Estimated by a model fitted to DFT

| compound | method | remark | work per unit area to separate the interface into two free surfaces [J m⁻²] |
|---|---|---|---|
| Pa-3 PdSb2(100) on Pnma SrNbO3(010) | ML-r2SCAN+rVV10 | - | 1.3 |
| Ni$_{3}$Si (110)/CoGe (110) interface | ML-r2SCAN+rVV10 | - | 3.8 |
| SrF$_{2}$ (111)/NaYS$_{2}$ (0001) interface | ML-r2SCAN+rVV10 | - | 0.4 |
| YNi$_{2}$ (111)/Ta$_{2}$Si (112) interface | ML-r2SCAN+rVV10 | - | 4.4 |
| YbIn (110)/TiC (100) interface | ML-r2SCAN+rVV10 | - | 2.2 |
| Pa-3 PdAs2(111) on P63/mmc MnTe(0001) | ML-r2SCAN+rVV10 | this method failed a lab check: work of separation | 1.3 |
| Ru$_{5}$Si$_{3}$ (010)/SrF$_{2}$ (111) interface | ML-r2SCAN+rVV10 | this method failed a lab check: work of separation | 0.6 |
| TbAs (100)/BeAl$_{2}$O$_{4}$ (010) interface | ML-r2SCAN+rVV10 | this method failed a lab check: work of separation | 1.1 |
| C2/c BiVO4(11-1) on P-3m1 ZrSe2(0001) | ML-r2SCAN+rVV10 | - | 0.3 |
| R-3m Ti5Al2C3(0001) on I-42d CdSiAs2(110) | ML-r2SCAN+rVV10 | this method failed a lab check: work of separation | 3 |
| LaPd$_{3}$ (100)/Ba$_{2}$Bi$_{2}$O$_{5}$ (011) interface | ML-r2SCAN+rVV10 | this method failed a lab check: work of separation | 1.3 |
| NiF$_{2}$ (100)/TiO$_{2}$ (100) (P4$_{2}$/mnm) interface | ML-r2SCAN+rVV10 | - | 2.2 |
| cubic GaN (110)/SrMg$_{2}$As$_{2}$ (0001) interface | ML-r2SCAN+rVV10 | - | 1.4 |
| HfSi (210)/AlTi$_{4}$N$_{3}$ (0001) interface | ML-r2SCAN+rVV10 | - | 3.9 |
| TbHg (111)/TiSe (10-10) interface | ML-r2SCAN+rVV10 | - | 1.7 |
| ilmenite-type CaSnO$_{3}$ (0001)/hexagonal MoTe$_{2}$ (0001) interface | ML-r2SCAN+rVV10 | - | 0.4 |